ML-r2SCAN shifted to the HSE06 gap predicts that CsMgCd3P3 [Pmm2, no. 25] has an onset of direct absorption at 10 per μm of 2.60 eV.
ML-r2SCAN shifted to the HSE06 gap predicts that NaC2N3 [P2_1/c, no. 14] has an onset of direct absorption at 10 per μm of 5.00 eV.
ML-r2SCAN shifted to the HSE06 gap gives sodium hexafluorostannate [P4_2/mnm, no. 136] an onset of direct absorption at 10 per μm of 8.62 eV.
ML-r2SCAN+rVV10 shifted to the HSE06 gap predicts that tungsten difluoride dioxide [Pmc2_1, no. 26] has an onset of direct absorption at 10 per μm of 5.13 eV.